Surrogate-model predictions for known or invented materials (not simulated directly):

When the In0.25Ga0.75As0.6875Sb0.3125/gallium antimonide heterojunction (substrate: InP(110)) is calculated with ML-HSE06+SOC (remark: this method failed a lab check), the band offset CBM(GaSb) − CBM(In0.25Ga0.75As0.6875Sb0.3125) is 0.51 eV.